Surrogate-model predictions

When the CoAl(110)–WO2(100) interface is calculated with ML-predicted r2SCAN+rVV10 (remark: this method has passed no lab check, and failed one on pairs that react), the interfacial cleavage energy is 2.18 J/m².
We ran ML-predicted r2SCAN+rVV10 on L12 ThRh3(100)/cubic perovskite KMgH3(100) (remark: this method failed a lab check: work of separation) and found that its work of separation (WoS) is 1.24 J/m².
We ran ML-predicted r2SCAN+rVV10 on hexagonal PtSb(10-11)/cubic NaCl(100) (remark: this method failed a lab check: work of separation) and found that its work of separation (WoS) is 0.42 J/m².
We ran ML-predicted r2SCAN+rVV10 on the CoAl(110)–MgF2(100) interface (remark: this method failed a lab check: a work of adhesion's change between two substrates) and found that its interfacial cleavage energy is 0.4 J/m².
We ran ML-predicted r2SCAN+rVV10 on I4/mmm Sr4As2O(001) on Pna21 BeSiN2(010) and found that its work of separation (WoS) is 1.73 J/m².
When P63/mmc Ru(10-11) on P42/nmc ZrO2(101) is calculated with ML-predicted r2SCAN+rVV10 (remark: this method failed a lab check: work of separation), the work of separation (WoS) is 1.7 J/m².
We ran ML-predicted r2SCAN+rVV10 on hexagonal BeO(0001)B/rhombohedral KLaTe2(0001) and found that its work of separation (WoS) is 0.43 J/m².
We ran ML-predicted r2SCAN+rVV10 on cubic Laves phase HfMo2(110)/orthorhombic PbBr2(101) (remark: this method failed a lab check: work of separation) and found that its work of separation (WoS) is 1.96 J/m².